Estimates, from a fitted model

Columns: ML-estimated enthalpy of formation ΔH_f [eV/atom]; ML-estimated total thermal conductivity [W/(m K)]; ML-estimated melting temperature T_m [K]; ML-estimated H_V [GPa]
Te₁₃Zr -0.19 1.19 810 1.0
DyNiIn -0.55 13.2 1500 3.9
AlCu2Se2 -0.57 1.66 1300 2.5
TmH₃ -0.63 7.2 1400 7.1
YRhSe₃ -1.2 2.05 1500 3.7
orthorhombic AuGe (Pnma, #62) -0.01 32.4 690 2.1
Ba₃FeSe₄Cl -1.9 0.85 1400 1.8
Zr₀.₉₈Mg₀.₀₂S₂ -1.8 7.3 1700 2.5
Co₂O -0.69 18.6 1500 4.6
NdCu₃Br₉ -1.0 0.76 700 1.2
TePbO4 -1.2 2.03 1300 3.3
Li2Al -0.13 38.5 810 1.7
CaSr₃RuO₆ -2.7 2.35 2000 9
Hf₀.₇₆₅B₁.₈₅O₀.₁₅ -1.1 54 3200 23
Cl6FeI2MoTl2 -1.0 0.58 650 1.0
Cu₂SbHO₅ -1.2 3.73 1200 5.6
H₄ReSbO₄ -1.0 1.79 620 1.9
YS₀.₉₉O₀.₀₀₅₉Se₀.₀₀₀₁ -2.3 35.5 2400 4.1
EuH₃ -0.55 4.91 960 3.6
BaTaN2 -1.3 9.7 2100 10
orthorhombic TbYbSe₃ (Cmcm, #63) -2.0 1.07 1700 2.4
EuRuI3Cl2 -1.2 0.78 740 1.4
HoBrO -3.3 3.44 1700 2.8
Sr3La6SiTe3O23 -3.0 1.32 2000 6.8